ML-r²SCAN gives the (010) surface of BiAsO4 in P2_1/c, No. 14 a surface energy per unit area of 0.45 J/m2.
ML-r²SCAN predicts that PtBe4Y in F-43m, No. 216 has an electrical resistivity at 300 K of 40.5 uOhm cm.
ML-r²SCAN predicts that a ZrAl3/Ge(100) Schottky junction has a specific interfacial energy of 0.96 J/m2.
ML-r2SCAN+rVV10 predicts that Rb2TlAg16Br24F in P3m1, No. 156 has a predicted energy band gap of 0.00 eV.
ML-r²SCAN gives the (001) surface of C3H3N5O4 in P2_1/c, No. 14 (from the bulk band edges) an E_vac − E_VBM of 7.20 eV.
ML-r2SCAN+rVV10 gives C4Cl6N4F8 in P-1, No. 2 a hole effective mass of 9.2 m_e.
ML-r2SCAN+U+rVV10 gives Ag2VBr6 in P-1, No. 2 an intraband plasma frequency of 0.72 eV.
ML-r2SCAN+rVV10 with HSE06 band edges gives hexagonal Zr(10-11)/tetragonal Zr3GeO8(103) (remark: this method failed a lab check) a ΦBn of 1.11 eV.
ML-r²SCAN gives a-ZrO2 with a crystalline Ag3Ni metal gate, with 2 O/nm² at the interface (remark: a learned potential made the glass; this method failed a lab check) an EWF of 4.89 eV.
ML-r²SCAN gives LiSc(SeS4)2 in I-4, No. 82 an εs of 12.1.
ML-r2SCAN+rVV10 with HSE06 band edges gives a phosphorus vacancy (V_P) in InP in P6_3mc, No. 186 (under the most favorable growth conditions for the defect) (remark: further charges may be stable) a formation energy (EF = Eg/2) of 1.99 eV.
ML-r2SCAN+rVV10 gives In(001)/PtTe2 monolayer an unrelaxed separation energy per unit area of 0.52 J/m2.